# ML estimates for real and hypothetical materials

Calculations on a neutral vacant Bi site (Va(Bi)) in BiV₆YO₁₈ (Im-3, No. 204) (Bi-rich chemical potentials) with ML-r2SCAN meta-GGA yield a Δμ_tot of 0.98 μB.

With ML-r2SCAN+rVV10, we obtain for Na4As2Sr (Fd-3m) a Debye temperature from the mean lattice vibrational frequency of 254 K.

With ML-r2SCAN meta-GGA, we obtain for ordered Ge₁.₅Sn₀.₅C (P6₃/mmc, No. 194) a best-axis ρλ of 17.9 ×10⁻¹⁶ Ω m².

With ML-r2SCAN+rVV10, we obtain for FrNaCl2 (P4/nmm) a zero-point energy (ZPE) of 21.1 meV/atom.